{"compound": "Ca2YAgHg2O6", "space_group": "P21/m", "method": "ML-HSE", "predicted least direct gap [eV]": 3.3}
{"compound": "Co3B", "space_group": "No. 63", "method": "ML-r²SCAN", "lead of parallel spins over the best other order [meV per magnetic atom]": 60}
{"compound": "Pt3MnY2Ge4", "space_group": "No. 115", "method": "ML-r²SCAN", "Poisson ratio": 0.36}
{"compound": "In4AuAg3Ba2", "space_group": "No. 115", "method": "ML-r²SCAN", "reflectance (550 nm) [%]": 69}
{"compound": "Ga3NaIr8Zn4Ge8", "space_group": "P4mm", "method": "ML-r2SCAN+rVV10", "net magnetic moment [μB/atom]": 0.00}
{"compound": "MgZn2CrO6", "space_group": "C2/c", "method": "ML-r²SCAN", "distance to the next valence band [eV]": 0.02}
{"compound": "PtFeHf2Sb2", "space_group": "No. 122", "method": "ML-r²SCAN", "widest phonon gap [cm-1]": 20}
{"compound": "Hf7Zr2Co2B11Rh2", "space_group": "No. 69", "method": "ML-r²SCAN", "reflectance (450 nm) [%]": 47}